Properties predicted by machine learning for materials that may not exist (not calculations).

We ran ML-r²SCAN on the Cr3Ca8N8(001) surface [C2/m] and found that its specific surface energy is 0.86 J m-2. When WAlSr3N5 [P2_1] is calculated with ML-r²SCAN, the E_form is -1.20 eV/atom.